## BaCaCo2Si2 in Pmma
ML-r2SCAN meta-GGA results
estimated VBM–CBM gap: 0.00 eV

## Sr2RhSe3F in P21/m
ML-r2SCAN meta-GGA results
effective mass of electrons: 0.51 mₑ

## Ba3Ga4P8Te6 in P-4
ML-HSE06+D3 results
formation energy per atom: -0.69 eV per atom

## SiSe2 in P21/c, Mn on Si's site
ML-HSE06 hybrid DFT results
remark: further charges may be stable
ε(0/−) − E_v: 0.99 eV

## ScAl3(110) [Pm-3m] on LaOCl(001) [P4/nmm], lattice match 2
ML-r2SCAN+rVV10 with HSE06 band edges results
remark: this method failed a lab check
Schottky barrier to the conduction band: 0.95 eV

## C18H20CuN4O6 in P-1
ML-r2SCAN+rVV10 results
shear modulus: 7.0 GPa

## C10H15Sb5Cu2FeI2 in P-1
ML-r2SCAN+rVV10 results
estimated VBM–CBM gap: 1.40 eV

## K2Li3NaO48Si16Tc8 in P3m1
ML-r2SCAN meta-GGA results
bulk modulus K: 71 GPa